Neural-network predictions (not calculations)

Ag with Li in solid solution (400 K); ML-r2SCAN; free energy change per solute atom on segregation from the bulk to grain boundaries -0.10 eV
Cu with Ca in solid solution (850 K); ML-r2SCAN; free energy change per solute atom on segregation from the bulk to grain boundaries -1.33 eV
Ni in Ir at 600 K; ML-r2SCAN; free energy change per solute atom on segregation from the bulk to grain boundaries -0.22 eV
Ti with Na in solid solution (750 K); ML-r2SCAN; free energy change per solute atom on segregation from the bulk to grain boundaries -0.26 eV
W with Cd in solid solution (600 K); ML-r2SCAN; free energy change per solute atom on segregation from the bulk to grain boundaries -1.45 eV
Ni with Cd in solid solution (650 K); ML-r2SCAN; free energy change per solute atom on segregation from the bulk to grain boundaries -0.73 eV
Ir with Pb in solid solution (700 K); ML-r2SCAN; free energy change per solute atom on segregation from the bulk to grain boundaries -1.30 eV
Pb in Ti at 700 K; ML-r2SCAN; free energy change per solute atom on segregation from the bulk to grain boundaries -0.34 eV
Ni with Mg in solid solution (850 K); ML-r2SCAN; free energy change per solute atom on segregation from the bulk to grain boundaries -0.55 eV
Cl dissolved in Co (hcp) at 600 K; ML-r2SCAN; free energy change per solute atom on segregation from the bulk to grain boundaries -1.11 eV
Ni with S in solid solution (900 K); ML-r2SCAN; free energy change per solute atom on segregation from the bulk to grain boundaries -1.19 eV
Ta with Li in solid solution (850 K); ML-r2SCAN; free energy change per solute atom on segregation from the bulk to grain boundaries -0.88 eV
In in Cu at 900 K; ML-r2SCAN; free energy change per solute atom on segregation from the bulk to grain boundaries -0.54 eV
Sc in Ni at 650 K; ML-r2SCAN; free energy change per solute atom on segregation from the bulk to grain boundaries -0.93 eV
Cu with N in solid solution (850 K); ML-r2SCAN; free energy change per solute atom on segregation from the bulk to grain boundaries -0.57 eV
Al with Au in solid solution (450 K); ML-r2SCAN; free energy change per solute atom on segregation from the bulk to grain boundaries -0.46 eV